Surrogate-model predictions

At the ML-HSE06 level, C on Zr's site next to Ta on Zr's site in monoclinic ZrO2 (remark: shallow levels aren't counted) shows a ε(+2/+1) − E_V of 0.62 eV.